# Properties predicted by machine learning for possibly hypothetical materials

## Na4Li8Sn3Bi [Pm-3m]
ML-DFT-r2SCAN results
B0: 27.2 GPa

## amorphous Hf60Ti27B13 oxide
ML-r2SCAN+rVV10 results
remark: a learned potential made the glass
mass density (ρ): 7.29 g/cm^3

## CdSe/In0.4375Al0.5625As0.1875Sb0.8125 on InAs(001)
ML-HSE06 + spin-orbit coupling results
remark: this method failed a lab check
band offset CBM(In0.4375Al0.5625As0.1875Sb0.8125) − CBM(CdSe): 1.02 eV

## monoclinic RuB26N27 [Cm]
ML-r2SCAN+rVV10 results
hole effective mass: 5.5 m0

## monoclinic NaBa2AcTe4 [P2/m], at T = 300 K
ML-r2SCAN+rVV10 results
lattice contribution to thermal conductivity in the isotopically pure limit: 1.93 W/(m·K)

## monoclinic Mg3Mn2N4 [C2/m]
ML-DFT-r2SCAN results
formation energy per atom: -0.72 eV atom⁻¹

## cubic Sr6In2NF [Fm-3m]
ML-r2SCAN+rVV10 results
modulus of elasticity in shear: 23.2 GPa

## orthorhombic GaO(NO3) [Pbca]
ML-r2SCAN+rVV10 results
formation energy per atom: -0.97 eV atom⁻¹